# Output of a DFT surrogate for real and hypothetical materials (not calculations)

| Compound | Method | Electron barrier [eV] |
|---|---|---|
| bixbyite-structured In2O3(110)/W(110) interface | ML-r2SCAN+rVV10 with HSE06 band edges | -0.57 |
| Hf-terminated SrHfO3(010)/W(110) interface | ML-r2SCAN+rVV10 with HSE06 band edges | 2.07 |